Sr$_{6}$Mg$_{5}$Pt in #71
functional: ML-r²SCAN
solar absorptance at zero transmittance: 35.3 %

La$_{2}$CuAu$_{6}$Sn in #12
functional: ML-r²SCAN
solar absorptance at zero transmittance: 36.1 %

CrNi2Fe2 in P4/nmm
functional: ML-r²SCAN
solar absorptance at zero transmittance: 35.9 %

La6Ti2Mo2PdPt in C2/m
functional: ML-r²SCAN
solar absorptance at zero transmittance: 38.3 %

Sr2ScPt3Ge4 in P-4m2
functional: ML-r²SCAN
solar absorptance at zero transmittance: 43.8 %

PtAl4Ge5 in C2/m
functional: ML-r²SCAN
solar absorptance at zero transmittance: 48.8 %

LaOGa$_{2}$ in #83
functional: ML-r²SCAN
solar absorptance at zero transmittance: 47.2 %

Ta5Nb5W3 in Cmcm
functional: ML-r²SCAN
solar absorptance at zero transmittance: 32.8 %

Zr$_{2}$Ga$_{3}$Bi$_{2}$Rh$_{5}$ in #223
functional: ML-r²SCAN
solar absorptance at zero transmittance: 44.4 %

NiVTe$_{2}$ in #53
functional: ML-r2SCAN+rVV10
solar absorptance at zero transmittance: 56.2 %

SrNiGa$_{2}$Si in #63
functional: ML-r²SCAN
solar absorptance at zero transmittance: 42.9 %

MgNiBi in #227
functional: ML-r²SCAN
solar absorptance at zero transmittance: 46.1 %

Zr5Sb in C2/m
functional: ML-r²SCAN
solar absorptance at zero transmittance: 39.6 %

Cu$_{2}$PdS$_{4}$ in #2
functional: ML-r²SCAN
solar absorptance at zero transmittance: 51.0 %

Y$_{3}$PdGa$_{3}$Sn$_{2}$ in #189
functional: ML-r²SCAN
solar absorptance at zero transmittance: 45.2 %

PdSn$_{4}$O$_{8}$ in #12
functional: ML-r²SCAN
solar absorptance at zero transmittance: 82.9 %